crystal & space group & system & functional & remark & result \\
\hline
PtCd & P2$_{1}$3, cubic & Cd–Pt antisite pair, charge: 0 & ML-r²SCAN & - & formation energy of a close antisite pair 1.1 eV \\
Fr$_{3}$Y$_{3}$Mn$_{3}$Sn$_{2}$Se$_{11}$ & Cmcm, orthorhombic & - & ML-r²SCAN & - & heat of formation -1.4 eV per atom \\
LaV7S14I14Br2 & P-1 & (10-1) surface & ML-r²SCAN & - & surface energy per unit area 0.1 J/m^2 \\
RbSrO$_{2}$ & I-42d, tetragonal & - & ML-r²SCAN & - & modulus of elasticity in shear 12 GPa \\
SrPd$_{4}$Bi & R3, rhombohedral & - & ML-r²SCAN & - & plasma energy 2.9 eV \\
Im-3m V(100) grown on P6$_{3}$/mmc Ti(10-10) & - & - & ML-r2SCAN+rVV10 & this method failed a lab check & work of separation 4.7 J/m^2 \\
Ba$_{19}$In$_{8}$N$_{7}$ & Fm-3m, cubic & Ba–In antisite pair, charge: 0 & ML-r²SCAN & - & formation energy of a close antisite pair 2.0 eV \\
AlThSbO6 & C2 & - & ML-r²SCAN & - & high-frequency dielectric constant ε$_{∞}$ (r2SCAN) 3.8 \\
RuCoAl$_{5}$ & P4/mmm, tetragonal & - & ML-r²SCAN & - & heat of formation -0.4 eV per atom \\
V$_{2}$RhGa & I4/mmm, tetragonal & - & ML-r²SCAN & - & predicted band-gap energy 0.0 eV \\
TiSn$_{2}$Se$_{6}$ & C2/m, monoclinic & - & ML-r²SCAN & - & high-frequency dielectric constant ε$_{∞}$ (r2SCAN) 12 \\
ZrB$_{12}$/BeTe(110) Schottky junction & - & - & ML-r²SCAN & - & interfacial energy σ 1.6 J/m^2 \\
GaAl$_{2}$N$_{3}$ & Cc, monoclinic & antisite N on the Ga sublattice & ML-r2SCAN with HSE06 band edges & further charges may be stable & (0/+1) level relative to the valence band maximum 2.2 eV \\
Ba$_{4}$In$_{2}$O$_{7}$ & Cmcm, orthorhombic & - & ML-r2SCAN+U & - & ε$_{s}$ 26 \\
amorphous Sb12Ge21Te67 & - & - & ML-r2SCAN+rVV10 & a learned potential made the glass & Young's modulus (Y) 22 GPa \\
Li$_{2}$MgSnS$_{4}$ & I-4, tetragonal & - & ML-HSEsol & - & predicted band-gap energy 3.7 eV \\